Estimates, from a fitted model

# ML-estimated volume per atom [Å³ per atom]
Se3Os is 20.4
KBaLa3P4S16 is 24.9
Ho3LaWO9 is 13.53
SeK2W2O8 is 15.99
ErAg10Sb3Se2S15 is 23.2
I2O5Sr2 is 17.94
HHfN is 10.11
PbH2C3Se is 15.51